These calculated values have been blurred a little, so none is exact.

With the approximate r2SCAN+rVV10 with HSE06 band edges functional, the barrier height for electrons going from ZnPS3 to BiOCl for the BiOCl/ZnPS3 vdW heterojunction works out to -0.95 eV.
Density functional theory with approximate r2SCAN puts the (0 0 1) in-plane migration barrier for Sb_i migration in wurtzite gallium nitride (P63mc, q = +3) (remark: In r2SCAN another form that isn't compact lies up to 0.1 eV below the one that the barrier counts from) at 2.1 eV.
With exchange and correlation described by approximate HSE06, the (-2/-1) double acceptor level above the valence band for a vacancy of As next to a vacancy of B in cubic BAs (F-43m) (remark: v_As–v_B(-1) can rearrange into a lower defect; v_As–v_B(-2) can rearrange into a lower defect; v_As–v_B can rearrange into a lower defect) is 0.9 eV.
With the approximate HSE06 functional, the (0/+1) donor level below the conduction band for Hf-site Si complexed with Hf-site Ti in ferroelectric orthorhombic hafnium oxide works out to about 5.92 eV.
Checked the approximate r2SCAN (Ansatz, unrelaxed) change in electron barrier height (ΔΦ_B,n) for C substituting for Ge in an amorphous Ti0.50(Si,Ge)0.50 contact film on Si0.5Ge0.5 (sample 10, site 11, 6 Ti and 2 Si neighbors) and got 0.0 eV.
For the (0/+1) donor level below the conduction band of O-site F complexed with La-site Sr in rhombohedral lanthanum aluminate (R-3c), approximate HSE06 yields 5.18 eV.
Approximate HSE06+SOC | Hg0.1875Mg0.8125S0.4375Se0.1875Te0.375/ZnTe (substrate: ZnTe(001)) | barrier height for holes going from Hg0.1875Mg0.8125S0.4375Se0.1875Te0.375 to ZnTe | about -0.69 eV
In approximate r2SCAN+rVV10 with HSE06 band edges, the n-type SBH associated with the LaCu2(0001)/Sb2S3(100) interface (remark: this method failed a lab check: a barrier's change between two metals on one substrate) is about 1.3 eV.
